These calculated values have been blurred a little, so none is exact

We ran approximate hybrid DFT (HSE06) on a complex of a vacant W site and Ta on the W site (VW–TaW) in 2H-tungsten disulfide (P6_3/mmc, hexagonal) and found that its binding energy of the complex for Ta_{W}^{-1} + Va_{W}^{0} -> (Ta_{W}–Va_{W})^{-1} (> 0 is attractive) is 0.26 eV.